Machine-learning estimates, not calculations

| compound | functional | remark | result |
|---|---|---|---|
| Pt3Sn(111) on IrO2(110) (rutile structure) | ML-predicted r2SCAN+rVV10 | this method has passed no lab check, and failed one on pairs that react | ideal work of separation (W_sep) 2.3 J/m² |
| Sr2NBr (0001)/PtS (100) | ML-predicted r2SCAN+rVV10 | - | separation work 0.5 J/m² |
| I41/amd Sn(110) on Pm-3m LaSn3(111) | ML-predicted r2SCAN+rVV10 | - | separation work 1.2 J/m² |
| Ti (0001)/Mo2B (101) (CuAl2 structure) interface | ML-predicted r2SCAN+rVV10 | this method has passed no lab check, and failed one on pairs that react | ideal work of separation (W_sep) 5.2 J/m² |
| LaPt2 (110)/Er2O2Se (01-11) | ML-predicted r2SCAN+rVV10 | this method failed a lab check: work of separation | separation work 1.4 J/m² |
| Cr3Si (110)/Ag2F (01-11) | ML-predicted r2SCAN+rVV10 | - | separation work 3.3 J/m² |
| AgMg (110)/MoSi-terminated Mo3Si (001) (A15 structure) interface | ML-predicted r2SCAN+rVV10 | this method has passed no lab check, and failed one on pairs that react | ideal work of separation (W_sep) 2.5 J/m² |
| Na (111)/As (0001) | ML-predicted r2SCAN+rVV10 | - | separation work 0.7 J/m² |
| Nb (110)/Ca3PN (100) | ML-predicted r2SCAN+rVV10 | this method failed a lab check: work of separation | separation work 1.8 J/m² |
| Pnma PdSi(011) on P63/mmc WB2(0001) | ML-predicted r2SCAN+rVV10 | - | separation work 4 J/m² |
| Cc Cu2GeS3(010) on Pnma GdAlO3(100) | ML-predicted r2SCAN+rVV10 | - | separation work 1.3 J/m² |
| Sn (110)/Ni3Se2 (10-11) | ML-predicted r2SCAN+rVV10 | - | separation work 1.2 J/m² |
| I-42d CuInTe2(103) on R-3m CuInO2(11-20) | ML-predicted r2SCAN+rVV10 | - | separation work 0.9 J/m² |
| Pnma Ir2Si(001) on Fm-3m InTe(110) | ML-predicted r2SCAN+rVV10 | - | separation work 2.1 J/m² |
| MoSi2 (001)/HfO2 (010) [Pbca] | ML-predicted r2SCAN+rVV10 | this method failed a lab check: work of separation | separation work 1.9 J/m² |
| Ta(110) on NbB(111) (CrB structure) | ML-predicted r2SCAN+rVV10 | this method has passed no lab check, and failed one on pairs that react | ideal work of separation (W_sep) 5 J/m² |